Surrogate-model predictions

When TiSi2(001) [Fddd] on top of PbS(111) is calculated with ML-r²SCAN+rVV10 (remark: this method failed a lab check: work of separation), the work of interfacial separation is 0.9 J m-2. When Ni2Ge(100) on top of Ti2GaN(0001) is calculated with ML-r²SCAN+rVV10, the work of interfacial separation is 4.3 J m-2. When Ta2O5(100) on top of orthorhombic BiVO4(010) is calculated with ML-r²SCAN+rVV10, the work of interfacial separation is 1.5 J m-2. We ran ML-r²SCAN+rVV10 on LaSn3(110) on top of SrCN2(01-12) (remark: this method failed a lab check: work of separation) and found that its work of interfacial separation is 0.7 J m-2.